Estimates, from a fitted model

# ML-estimated electrical resistivity [μΩ cm]; ML-estimated maximum zone-centre phonon frequency [cm⁻¹]; ML-estimated shear modulus [GPa]; ML-estimated thermal conductivity [W/(m K)]; ML-estimated heat of formation [eV/atom]
GdNi3C = 110, 551, 61, 11, -0.37
Ni3N2 = 38, 627, 80, 29, 0.03
PtSiPd2 = 46, 333, 65, 12, -0.64
SmVSb3 = 100, 239, 32, 8, -0.64
Ir0.776W0.194O2 = 26, 824, 100, 35, -1.11
YbDy3Cd3 = 48, 146, 24, 16, -0.34
LaCo1.98As1.98Au0.02 = 90, 262, 55, 11, -0.78
La(RuSn)2 = 44, 242, 45, 20, -0.50